Approximate values: calculated results with some random noise added.

[approximate HSE06+SOC] The electron barrier from the first layer into the second for Al0.5625Ga0.4375As/In0.625Ga0.375P on GaAs(001) is about -0.03 eV.
Note that the approximate DFT-r2SCAN migration barrier (along [0 0 1]) for F migration by the interstitial mechanism in SnO2 (P42/mnm, rutile, charge -1) is 0.2 eV.
[approximate DFT-HSE06] The binding energy (positive if they attract) (Fermi level at the host's own trapped hole's level) for Ca replacing Hf next to W replacing Hf in baddeleyite-type HfO₂ (remark: the host may rearrange around Ca_Hf–W_Hf(+3); the host may rearrange around Ca_Hf(0)) is about 0.21 eV.
When R-3m RbHoSe2(0001) on P63mc CdSe(10-10) (remark: 4f levels left out) is treated with approximate r2SCAN+rVV10 with HSE06 band edges, the valence offset (film less substrate) is 1.87 eV.
Evaluating the binding energy (positive if they attract) (between neutral defects) for Ge on Si's site next to interstitial H in β-Si3N4 (P63/m) with approximate DFT-HSE06 gives -0.04 eV.
For Pd migration by the interstitial mechanism in MgO (Fm-3m, rock-salt, charge +2), the migration barrier (in all three dimensions) expected from approximate DFT-r2SCAN is 1.1 eV.
Our approximate DFT-r2SCAN estimate of the transition level above valence band (-1/-2) for Zr replacing Sc next to a missing O atom in cubic Sc₂O₃ is 4.8 eV.
The approximate HSE06+SOC result for the hole barrier from the first layer into the second of the junction between InₓAl₁₋ₓP (x = 0.25) and GaAs grown on GaAs(110) is -1.0 eV.
Property: transition level above valence band (+3/+2); system: F replacing O next to N replacing O in cubic Sc₂O₃; approximate DFT-HSE06 value: about 2.00 eV.
Turning to the 2D heterostructure TeO₂/BiITe (remark: this method failed a lab check: barrier for holes), the approximate r2SCAN+rVV10 with HSE06 band edges hole barrier from the lower sheet into the upper amounts to 0.6 eV.
The approximate DFT-HSE06 prediction for the binding energy (positive if they attract) (between neutral defects) of C replacing B next to O replacing N in BN (#216) is 2.5 eV.
The entry for Be replacing Ga next to Zn replacing Ga in wurtzite GaN records the approximate DFT-HSE06 transition level above valence band (-1/-2) as about 0.8 eV.
The table lists the approximate r2SCAN+rVV10 with HSE06 band edges valence offset (film less substrate) for cubic CrN(100) with a tetragonal InGaAs₂(001) [zincblende (100)] overlayer as 0.84 eV.
Modelling Mg replacing Si next to H at an interstitial site in 4H-SiC (#186) with approximate DFT-r2SCAN, one finds that the binding energy (positive if they attract) (Mg_Si(-1) + H_i(+1) → Mg_Si–H_i(0)) is about 1.98 eV.
Question: For Nb migration by the vacancy mechanism in CoSi2 (Fm-3m, fluorite-type, on Co's site, paired with a vacancy of Co), what is the top of the highest hop in which the guest moves in approximate DFT-r2SCAN? Answer: 2.1 eV.
In this work, the valence offset (film less substrate) for cubic PbS(100) with an orthorhombic RuSb₂(101) overlayer at the approximate r2SCAN+rVV10 with HSE06 band edges level is 0.19 eV.
Question: For vacancy-mediated Co diffusion on the Ti sublattice in C54 TiSi₂ (remark: The search reached its limit of time before it had tried every likely hop, so a lower path is likelier than usual), what is the top of the highest hop in which the guest moves in approximate DFT-r2SCAN? Answer: 3.4 eV.
